NiTiMoO6 in P-31c, no. 163, neutral O monovacancy, O-rich limit by ML-r2SCAN+U → formation energy 3.81 eV